Q: What does ML-r²SCAN+U give for Fe₂W₂MoO₁₂ (space group C2/c, no. 15)?
A: The electron effective mass is 11.7 m_e.

Q: What does ML-r²SCAN give for Cs₂CO₃ (space group Pnma, no. 62)?
A: The electron effective mass is 0.57 m_e.

Q: What does ML-r²SCAN+U give for La₂Zr₂Cr₃CuO₁₇ (space group P2/m, no. 10)?
A: The electron effective mass is 10.4 m_e.

Task: estimate the ML-r²SCAN+rVV10 result for Sr₃GeBr₂ (space group Immm, no. 71).
Answer: electron effective mass 0.33 m_e

Task: estimate the ML-r²SCAN result for SrCN₂ (space group Pna2₁, no. 33).
Answer: electron effective mass 0.65 m_e

Q: What does ML-r²SCAN+rVV10 give for B₂₀H₂₈V₆O₆ (space group P1̄, no. 2)?
A: The electron effective mass is 7.1 m_e.

Q: What does ML-r²SCAN+rVV10 give for B6H10 (space group Cmc21)?
A: The electron effective mass is 1.52 m_e.

Q: What does ML-r²SCAN give for Ga₁₃BiAs₁₂ (space group R3, no. 146)?
A: The electron effective mass is 0.055 m_e.

Task: estimate the ML-r²SCAN+rVV10 result for K₂PuBr₂Cl₄ (space group I4/mmm, no. 139).
Answer: electron effective mass 14.5 m_e

Task: estimate the ML-r²SCAN+rVV10 result for Ca₃Li₂Br₈ (space group C2/m, no. 12).
Answer: electron effective mass 0.56 m_e

Task: estimate the ML-r²SCAN+U result for Cr₄O₃Cl₉ (space group P1, no. 1).
Answer: electron effective mass 11.7 m_e

Q: What does ML-r²SCAN+rVV10 give for C4H8AgFN8 (space group P-1)?
A: The electron effective mass is 3.8 m_e.

Q: What does ML-r²SCAN+U give for C₁₀H₁₂N₂O₃S (space group P1̄, no. 2)?
A: The electron effective mass is 7.1 m_e.

Task: estimate the ML-r²SCAN result for TiGeF₆ (space group R3̄, no. 148).
Answer: electron effective mass 14.5 m_e

Q: What does ML-r²SCAN give for Ba₃Cu₃Sc₄O₁₂ (space group R3, no. 146)?
A: The electron effective mass is 11.8 m_e.

Q: What does ML-r²SCAN give for Zr₄O₅N₂ (space group C2/m, no. 12)?
A: The electron effective mass is 1.23 m_e.